ML estimates for known or invented materials.

With ML-HSE06, we obtain for Co4O4IBr3 in P4mm an estimated lowest direct bandgap including spin-orbit interaction of 1.4 eV.

Calculations on LiMgNb3O6 in C2/c with ML-r²SCAN yield a C33 of 303 GPa.